A fitted model's guesses for known or invented materials

With ML-r²SCAN, we obtain for CuRhMoO6 [P-31c] a formation energy of -1.27 eV per atom.